Machine-learning estimates, not calculations

Within estimated r2SCAN+rVV10, Im-3m Ra(110) on Pm-3m TbZn(100) is found to have a separation work of 1.33 J/m2. Within estimated r2SCAN+rVV10, the P3̄m1 Ta₂C(011̄1)/R3̄m KLaO₂(0001) interface (remark: this method failed a lab check: work of separation) is found to have a separation work of 0.44 J/m2. the P4/mmm FePd(001)/F4̄3m GaAs(110) interface was studied in estimated r2SCAN+rVV10 (remark: this method failed a lab check: work of separation), where its separation work equals 2.27 J/m2. the Cmc2₁ MoP₂(010)/Pm3̄n Mo₃Ga(100) interface was studied in estimated r2SCAN+rVV10, where its separation work equals 3.45 J/m2. Within estimated r2SCAN+rVV10, the R3̄m B₁₃C₂(011̄2)/P4̄m2 InGaP₂(100) [zincblende (110)] interface (remark: this method failed a lab check: work of separation) is found to have a separation work of 2.16 J/m2. Within estimated r2SCAN+rVV10, the I4̄2d MgSiAs₂(110)/I4/mcm TlInTe₂(110) interface is found to have a separation work of 0.97 J/m2. Within estimated r2SCAN+rVV10, the I4₁/amd Sn(101)/P3̄m1 ZrS₂(0001) interface (remark: this method failed a lab check: work of separation) is found to have a separation work of 0.48 J/m2. Within estimated r2SCAN+rVV10, the Pbcn V₂C(110)/Pnma ScAlO₃(100) interface (remark: this method failed a lab check: work of separation) is found to have a separation work of 2.92 J/m2.